Crystal & Method & Remark & Conduction band lineup (second layer measured from the first layer) [eV] \\
\hline
In0.9375Al0.0625As0.875Sb0.125/AlAs on GaSb(001) & ML-HSE06 with spin–orbit coupling & this method failed a lab check & 0.7 \\